Estimated by a model fitted to DFT

{"formula": "wurtzite gallium nitride", "case": "germanium–hafnium complex (Ge(Ga)–Hf(Ga))", "xc": "surrogate HSE", "binding energy (positive if they attract) (Ge_Ga(+1) + Hf_Ga(+1) + 2 e⁻ → Ge_Ga–Hf_Ga(0)) [eV]": -0.43}